{"compound": "Cs2CaY2CdTe6", "space_group": "Cmcm", "method": "ML-r2SCAN and r2SCAN+rVV10", "electronic permittivity": 5.90}